These calculated values have been blurred a little, so none is exact.

Next is F in an interfacial interstitial site of the Si-on-Si0.75Ge0.25(001) heterostructure (1.66×10¹⁴ atoms/cm²) (remark: the alloy is an ordered stand-in), where approximate HSE puts the bulk-to-interface segregation energy ΔE_seg (Si0.75Ge0.25 bulk reference) at -0.08 eV.
According to approximate r2SCAN+rVV10 with HSE06 band edges, the valence band discontinuity ΔEv (positive if higher in SnS2) for the 2D heterostructure MoSTe/SnS2 (remark: unreliable, as it has next to no gap; this method failed a lab check: barrier for holes) equals -2.3 eV.
With approximate r2SCAN with HSE06 band edges, the Schottky barrier to the valence band for Ni3Al on a Ge(100) substrate (remark: this method failed its lab check) is about 0.3 eV.
According to approximate r²SCAN, the most negative segregation energy for Te in Cu at 800 K equals about -1.46 eV.
The approximate r2SCAN with HSE06 band edges value of the Schottky barrier to the conduction band for ZrGe on a Ge(111) substrate is about 0.2 eV.
Turning to CdGeAs2(110) grown on hexagonal MoS2(0001), the approximate r2SCAN+rVV10 with HSE06 band edges valence band discontinuity ΔEv (positive if higher in CdGeAs2) amounts to 0.12 eV.
Turning to a pair made of a W dopant on a Hf site and a Mg dopant on a Hf site in monoclinic ordered Hf0.5Zr0.5O2 (#7, atomically ordered alloy) (remark: the host may rearrange around Mg_Hf(0)), the approximate HSE Eb for neutral defects (> 0 is attractive) amounts to 5.10 eV.
[approximate r2SCAN+rVV10 with HSE06 band edges] The conduction band discontinuity ΔEc (positive if higher in PtO2) for the 2D heterostructure PtO2/In2Se3-tet is -0.47 eV.
For substitutional Cd on the Ga or In site at the In0.25Ga0.75As/GaAs(001) heterointerface (0.78×10¹⁴ atoms/cm²), the approximate r²SCAN bulk-to-interface segregation energy ΔE_seg (In0.25Ga0.75As bulk reference) is 0.1 eV.
Our approximate r²SCAN estimate of the upper-bound estimate of the three-dimensional migration energy barrier for V(O)-mediated S(O) diffusion in corundum Al2O3 (neutral) (remark: At the highest saddle the closed shell isn't the lowest electronic state) is 5.17 eV.
[approximate r²SCAN] The substitutional impurity energy in the bulk of the germanium, referenced to the principal interfacial site for In_Ge at the GaAs/Ge(001) heterointerface (1.55×10¹⁴ atoms/cm²) is about 0.7 eV.
We report the approximate r2SCAN+rVV10 separation work for GaP(110) covered by δ-NbN(100) (remark: this method failed a lab check: work of separation) as 1.2 J/m².
With approximate r2SCAN+rVV10 with HSE06 band edges, the valence band discontinuity ΔEv (positive if higher in TiNBr) for the 2D heterostructure BN/TiNBr (remark: this method failed a lab check: barrier for holes) is -0.63 eV.
This section concerns a pair made of a N dopant on an O site and a C dopant on an O site in orthorhombic HfO2 (#29), whose Eb for C(O)^× + N(O)′ ⇌ (C(O)–N(O))′ (> 0 is attractive) in approximate HSE is 1.3 eV.
The approximate PBE0 value of the Eb for C(O)^•••• + Li(i)^• ⇌ (C(O)–Li(i))^••••• (> 0 is attractive) for a pair made of an interstitial Li atom and a C dopant on an O site in β-Ga2O3 (remark: C_O–Li_i(+5) may not be converged; the host may rearrange around C_O–Li_i(+5)) is -1.6 eV.
Modelling the interface of Ge on Si0.25Ge0.75(001) (remark: the alloy is an ordered stand-in) with approximate HSE, one finds that the conduction band discontinuity ΔEc (positive if higher in Ge) is about 0.21 eV.
